Values estimated by a neural network for real and hypothetical materials (not first-principles results):

Pt1 Ru1 Sc2 (Fm-3m) | ML-r2SCAN | ε_2^inter(0.75 eV) 76
Cu12 Ga2 Mg9 Sr2 Zn8 (I4/mmm) | ML-r2SCAN | ε_2^inter(0.75 eV) 78